## amorphous Zr₀.₉Ba₀.₁O₁.₉/ML molybdenum diselenide
ML-r2SCAN with hybrid band edges results
remark: a learned potential made the glass; this method failed a lab check
conduction band discontinuity ΔEc (positive if higher in Zr₀.₉Ba₀.₁O₁.₉): 1.96 eV

## CaPtP₂O₇ (031) surface (Imma, No. 74)
ML-r²SCAN results
ionization potential (IP): 5.99 eV

## AuGaSiO₅ (131) surface (Cmcm, No. 63), from the bulk band edges
ML-r²SCAN results
ionization potential (IP): 7.67 eV

## Rh2Al2B (Cmcm)
ML-r²SCAN results
predicted Eg: 0.00 eV